Rough figures, taken from calculations and perturbed at random.

The approximate r2SCAN+rVV10 with HSE06 band edges data give the conduction band offset E_c(top layer) − E_c(bottom layer) for a CdI2/Bi2Te2S heterobilayer as about 1.6 eV.
In the approximate r2SCAN+rVV10 with HSE06 band edges description of a phosphorene/PtSeTe heterobilayer, the conduction band offset E_c(top layer) − E_c(bottom layer) is about -0.1 eV.
Note that the approximate r2SCAN+rVV10 with HSE06 band edges conduction band offset E_c(top layer) − E_c(bottom layer) for a PtSeTe/PtSSe heterobilayer is 0.04 eV.
We consider Mo0.5W0.5Se2 on CdI2, for which the approximate r2SCAN+rVV10 with HSE06 band edges conduction band offset E_c(top layer) − E_c(bottom layer) is about -0.01 eV.
